Formula; Theory; Remark; Density [g/cm^3]
amorphous La₀.₆₃Nb₀.₂Zr₀.₁₇O₁.₇₈; ML-r2SCAN+rVV10; a learned potential made the glass; 5.88
amorphous Si42La39B19 oxide; ML-r2SCAN+rVV10; a learned potential made the glass; 4.21
amorphous Zn₀.₆₆Ge₀.₂₂W₀.₁₂O₁.₄₆; ML-r2SCAN+rVV10; a learned potential made the glass; 5.57
amorphous Se₀.₅₂Sb₀.₃₇As₀.₁₁; ML-r2SCAN+rVV10; a learned potential made the glass; 5.19
amorphous Hf61K22P17 oxide; ML-r2SCAN+rVV10; a learned potential made the glass; 6.59
amorphous Sn₀.₆₅Si₀.₂₁W₀.₁₄O₂.₁₄; ML-r2SCAN+rVV10; a learned potential made the glass; 5.61
amorphous Te₀.₅₆Ge₀.₃₃W₀.₁₁; ML-r2SCAN+rVV10; a learned potential made the glass; 5.86
amorphous Hf₀.₇₉Lu₀.₁₂Zr₀.₀₉Ox; ML-r2SCAN+rVV10; a learned potential made the glass; 9.14
amorphous Hf₀.₅₇Ti₀.₂₄Sr₀.₁₉O₁.₈₁; ML-r2SCAN+rVV10; a learned potential made the glass; 7.16
amorphous Ge₀.₄₃Se₀.₃₉Ga₀.₁₈; ML-r2SCAN+rVV10; a learned potential made the glass; 4.97
amorphous Na₀.₇₆Sn₀.₁₉Ti₀.₀₅Ox; ML-r2SCAN+rVV10; a learned potential made the glass; 3.81
amorphous Al51N49 oxide; ML-r2SCAN+rVV10; a learned potential made the glass; 3.19
amorphous Se₀.₇As₀.₁₄Sn₀.₀₉Ag₀.₀₇; ML-r2SCAN+rVV10; a learned potential made the glass; 4.93
amorphous Hf₀.₈₄Te₀.₁₃Al₀.₀₃Ox; ML-r2SCAN+rVV10; a learned potential made the glass; 8.68
amorphous Se₀.₇₅Si₀.₁₉As₀.₀₆; ML-r2SCAN+rVV10; a learned potential made the glass; 3.72
amorphous W₀.₄₃Nb₀.₃₆Hf₀.₁₆Zr₀.₀₅O₂.₆₁; ML-r2SCAN+rVV10; a learned potential made the glass; 5.25
Zr₀.₅₆Pt₀.₃₆Cu₀.₀₅W₀.₀₃ glass; ML-r2SCAN; a learned potential made the glass; 11.01
amorphous S₀.₄Te₀.₃₁Ge₀.₂₉; ML-r2SCAN+rVV10; a learned potential made the glass; 3.99
amorphous P23S39Se38; ML-r2SCAN+rVV10; a learned potential made the glass; 2.98
amorphous Te₀.₃₉O₀.₃₅Sb₀.₁₉Ge₀.₀₇; ML-r2SCAN+rVV10; a learned potential made the glass; 5.48
amorphous Ga₀.₅₄Te₀.₄₂As₀.₀₄; ML-r2SCAN+rVV10; a learned potential made the glass; 5.41
amorphous La₀.₄₉Hf₀.₂₉Ti₀.₂₂O₁.₇₅; ML-r2SCAN+rVV10; a learned potential made the glass; 6.68
Fe₀.₇₄Hf₀.₁₆Ga₀.₁ glass; ML-r2SCAN; a learned potential made the glass; 9.39
amorphous Se₀.₅Zr₀.₃₃Te₀.₁₇; ML-r2SCAN+rVV10; a learned potential made the glass; 5.31
amorphous silicon lanthanum oxynitride (Si₀.₈₂La₀.₁₈O₀.₅₇₁N₀.₈₉₃); ML-r2SCAN+rVV10; a learned potential made the glass; 3.70
amorphous Hf₀.₇₂Al₀.₁₈Zr₀.₁O₁.₉₁; ML-r2SCAN+rVV10; a learned potential made the glass; 8.24
amorphous Ni60Te40 oxide; ML-r2SCAN+rVV10; a learned potential made the glass; 5.51
amorphous Se66B22Zr12 oxynitride with 13% N; ML-r2SCAN+rVV10; a learned potential made the glass; 4.07
amorphous Ta73B21Nb6; ML-r2SCAN; a learned potential made the glass; 14.73
amorphous Se₀.₅₈Si₀.₂₃As₀.₁₂Te₀.₀₇; ML-r2SCAN+rVV10; a learned potential made the glass; 3.70
amorphous Sb₀.₅₉S₀.₁₈Ta₀.₁₇Te₀.₀₆; ML-r2SCAN+rVV10; a learned potential made the glass; 6.63
amorphous Te₀.₅₆Se₀.₂₄Ge₀.₂; ML-r2SCAN+rVV10; a learned potential made the glass; 5.09